Estimates, from a fitted model

Ca<sub>1.03</sub>Co<sub>0.42</sub>Mn<sub>0.42</sub>Ni<sub>0.115</sub>Fe<sub>0.015</sub>C<sub>2</sub>O<sub>6</sub> is described by an ML-estimated refractive index n of 1.7.